* LiCd6IO4F12 [P-1, no. 2]: ML-r2SCAN+rVV10 shear modulus 24.3 GPa
* Dy2TiO5 [C2/m]: ML-DFT-r2SCAN shear modulus 62 GPa
* CuMg15O16 [I4/mmm, no. 139]: ML-r2SCAN+U shear modulus 125 GPa
* BaNi2Si2 [I4/mmm, no. 139]: ML-DFT-r2SCAN shear modulus 34.0 GPa